About these data: all values are estimated by a machine-learned model of the named method and are neither calculated nor measured. Some random noise has been added.

With exchange and correlation described by ML-r2SCAN+rVV10, the relaxed separation work (lower of the values for leaving the impurity on the film or on the substrate) for the interface between Au(001) and NaCl(001) (rock salt structure) containing 1.0e15 atoms/cm² of Cr (remark: this method failed a lab check: a work of adhesion's change between two substrates) is 0.5 J/m2.
What does ML-r2SCAN+rVV10 give for the relaxed work of separation (cost per unit area of detaching the film, with the impurity on the more favourable face) of Ta(110) on LiYF4(101) (scheelite structure) with 13.1 Cl atoms per square nanometre where the two meet (remark: this method failed a lab check: a work of adhesion's change between two substrates)? 0.5 J/m².
The ML-r2SCAN+rVV10 number for the relaxed work of separation (impurity left on the energetically preferred surface) of the In(101)/SiC(11-20) (4H structure) stack with B at 0.92 monolayer coverage between the layers (remark: this method failed its lab check) is 1.58 J/m².
For an interface holding 0.44 ML of O between TiN(001) and Y2O3(110) (bixbyite structure) (remark: this method failed a lab check: a work of adhesion's change between two substrates), we find the ML-r2SCAN+rVV10 relaxed separation work (lower of the values for leaving the impurity on the film or on the substrate) to be 1.28 J/m2.
The table lists the ML-r2SCAN+rVV10 relaxed interfacial work of separation for the Bi(0001)/Ga2O3(100) (β-gallia structure) interface after the addition of 11.4 atoms/nm² of Al (remark: this method failed a lab check: a work of adhesion's change between two substrates) as 0.3 J/m2.
In the case of a film of Tl(0001) on TiC(001) (rock salt structure) with 11.4 N atoms per square nanometre at the interface (remark: not checked against measurements), the relaxed work of separation (impurity left on the energetically preferred surface) from ML-r2SCAN is about 0.5 J/m2.
As for the Cu(001)-on-TiSi-ended Ti5Si3(10-11) (Mn5Si3 structure) interface carrying H at a coverage of 3/4 ML (remark: not checked against measurements), the relaxed separation work (lower of the values for leaving the impurity on the film or on the substrate) with ML-r2SCAN comes out at 1.7 J/m2.
The ML-r2SCAN number for the relaxed separation work (lower of the values for leaving the impurity on the film or on the substrate) of Pd(111) bonded to polar orthorhombic hafnia-type HfO2(210) with B at 1/3 monolayer coverage in between (remark: not checked against measurements) is about 1.41 J/m².
When Ba(110) deposited over Cl at a coverage of 1.83 ML on rock salt-type VC(110) (remark: this method has passed no lab check, and failed one on pairs that react) is treated with ML-r2SCAN+rVV10, the work of separation after relaxation is 1.6 J/m².
Question: For a film of Al(111) on molybdenum disilicide-type MoSi2(001) with 4.9 atoms of Cl per square nanometre at the interface (remark: this method has passed no lab check, and failed one on pairs that react), what is the relaxed work of separation (impurity left on the energetically preferred surface) in ML-r2SCAN+rVV10? Answer: 0.45 J/m2.
Note that the ML-r2SCAN+rVV10 work of separation (relaxed, with the impurity staying on whichever surface gives the lower energy) for an overlayer of Cu3Au(111) on AlF3(10-10) (rhombohedral trifluoride structure) with 7.5e14 atoms/cm² of Cl at the buried interface (remark: this method failed a lab check: a work of adhesion's change between two substrates) is 0.2 J/m2.
[ML-r2SCAN] The work of separation (relaxed separated slabs minus the joined interface, per unit area, with the impurity on its preferred side) for the Ru(0001)/LaAlO3(10-10) (rhombohedral perovskite structure) interface with an amount of O equivalent to 3/4 ML (remark: not checked against measurements) is 0.6 J/m².
Entry for Rh(111) on LaAlO3(10-14) (rhombohedral perovskite structure) with an amount of N equivalent to 0.55 ML trapped beneath the film (remark: not checked against measurements): ML-r2SCAN relaxed work of adhesion = 0.6 J/m2.
If you need the work of separation (relaxed separated slabs minus the joined interface, per unit area, with the impurity on its preferred side) for W(110) on MoN(10-11) (δ-MoN structure) with Cl at 11.6 atoms per nm² between them (remark: this method has passed no lab check, and failed one on pairs that react), ML-r2SCAN+rVV10 gives 1.7 J/m2.
For the Sn(100)/α-MoB-type WB(110) boundary decorated with 0.25 ML of Mg (remark: this method has passed no lab check, and failed one on pairs that react), the work of separation at the ML-r2SCAN+rVV10 level of theory is 1.6 J/m2.
We report the ML-r2SCAN+rVV10 interfacial work of separation (both surfaces relaxed, impurity retained by the one that binds it more strongly) for Nb(110)/rutile-type MgF2(101) with an amount of S equivalent to 1 ML between film and substrate (remark: this method failed a lab check: a work of adhesion's change between two substrates) as 0.4 J/m2.
This section concerns Ca(001) deposited over O at an areal density of 9.1 nm^-2 on Ga2O3(100) (β-gallia structure) (remark: not checked against measurements), whose interfacial work of separation in ML-r2SCAN is 1.1 J/m2.
